A fitted model's guesses

compound & space group & functional & bulk modulus [GPa] \\
\hline
trigonal Ca$_{3}$Sn$_{12}$Ge$_{7}$Pd$_{14}$ & P321, trigonal & ML-r²SCAN & 95 \\
tetragonal Ti$_{4}$Rh$_{5}$Al & P4/mmm, tetragonal & ML-r²SCAN & 204 \\
tetragonal TiVSi$_{2}$As$_{2}$ & P4mm, tetragonal & ML-r²SCAN & 145 \\
tetragonal Mg$_{3}$Au$_{2}$Zn & P4/mmm, tetragonal & ML-r²SCAN & 77 \\
triclinic LaMg$_{3}$Zn(BF$_{4}$)$_{7}$F$_{4}$ & P$\bar{1}$, triclinic & ML-r2SCAN+rVV10 & 27.4 \\
triclinic NiW$_{2}$(P$_{2}$O$_{7}$)$_{2}$ & P1, triclinic & ML-r2SCAN+U & 71 \\
MgInNbN3 & C2/m & ML-r²SCAN & 191 \\
Ru15IrB24 & P3m1 & ML-r²SCAN & 319 \\
monoclinic Fe$_{2}$AlSi$_{3}$ & P2$_{1}$/c, monoclinic & ML-r²SCAN & 175 \\
orthorhombic ZrTaO$_{4}$F & P222$_{1}$, orthorhombic & ML-r²SCAN & 168 \\
AsAl4O8H3 & P-6m2 & ML-r²SCAN & 143 \\
orthorhombic Na$_{2}$BO$_{2}$(OH) & Pnma, orthorhombic & ML-r²SCAN & 52 \\